According to ML-r2SCAN+rVV10, non-crystalline Nb2O5–Al2O3–SiO2–TiO2 (36.8 mol% Nb2O5, 34.2 mol% Al2O3, 18.8 mol% SiO2, 10.3 mol% TiO2) (remark: a learned potential made the glass) has an elastic modulus of 95 GPa.
According to ML-r2SCAN+rVV10, non-crystalline GeO2–Ta2O5–ZrO2 (64.2 mol% GeO2, 25.8 mol% Ta2O5, 10.1 mol% ZrO2) (remark: a learned potential made the glass) has an elastic modulus of 71 GPa.
According to ML-r2SCAN meta-GGA, a-Sc71B12Al9Hf8 (remark: a learned potential made the glass; the modulus is about 15% above a fully relaxed glass's) has an elastic modulus of 64 GPa.
At the ML-r2SCAN+rVV10 level, amorphous Ta81Al19 oxide (remark: a learned potential made the glass) shows an elastic modulus of 93 GPa.